# Output of a DFT surrogate

compound; symmetry; theory; effective mass (holes) [mₑ]
triclinic C13H15Br2BiO2; P-1; ML-r2SCAN+rVV10; 5.5
orthorhombic Cs2K3Pu3Tl4Br18; Pmm2; ML-r2SCAN+U+rVV10; 17.3
tetragonal Tl2CdSiTe4; I-42m; ML-r2SCAN+rVV10; 0.52
tetragonal strontium palladium selenide (SrPdSe); I4/mmm; ML-DFT-r2SCAN; 0.55